trigonal Cd2CaRb3F9 [P-3m1] by ML-r²SCAN shifted to the HSE06 gap => α_dir(589 nm) 0 per μm
KHF2 [Pnnm] by ML-r²SCAN shifted to the HSE06 gap => α_dir(589 nm) 0 per μm
monoclinic Zn2CdMg2Se5 [C2] by ML-r²SCAN+rVV10 shifted to the HSE06 gap => α_dir(589 nm) 0 per μm
triclinic C5H13P3O4Mo [P-1] by ML-r²SCAN+rVV10 shifted to the HSE06 gap => α_dir(589 nm) 0 per μm
KPrTe2 [Fd-3m] by ML-r²SCAN+rVV10 shifted to the HSE06 gap => α_dir(589 nm) 0 per μm
monoclinic cacodylic acid (C2H7AsO2) by ML-r²SCAN+rVV10 shifted to the HSE06 gap => α_dir(589 nm) 0 per μm
rhombohedral MnCaF6 [R-3] by ML-r²SCAN shifted to the HSE06 gap => α_dir(589 nm) 0 per μm
rhombohedral MnTiSr2I6Cl6 [R-3] by ML-r²SCAN+rVV10 shifted to the HSE06 gap => α_dir(589 nm) 14 per μm
monoclinic In2ZnF6 [C2/c] by ML-r²SCAN shifted to the HSE06 gap => α_dir(589 nm) 0 per μm
hexagonal NiFrBr3 [P63/mmc] by ML-r²SCAN+rVV10 shifted to the HSE06 gap => α_dir(589 nm) 0 per μm
tetragonal NbKFr2S4 [I-42m] by ML-r²SCAN+rVV10 shifted to the HSE06 gap => α_dir(589 nm) 0 per μm
Cs3Sc(OH)6 [R-3c] by ML-r²SCAN+U shifted to the HSE06 gap => α_dir(589 nm) 0 per μm
SrNb2O4 [Pmmn] by ML-r²SCAN shifted to the HSE06 gap+SOC => α_dir(589 nm) 7 per μm
monoclinic TlInSe2O8 [Pc] by ML-r²SCAN shifted to the HSE06 gap => α_dir(589 nm) 0 per μm
triclinic RuCsH2Cl8 [P-1] by ML-r²SCAN+rVV10 shifted to the HSE06 gap => α_dir(589 nm) 11 per μm
monoclinic EuSnCl4 [C2/c] by ML-r²SCAN+rVV10 shifted to the HSE06 gap => α_dir(589 nm) 0 per μm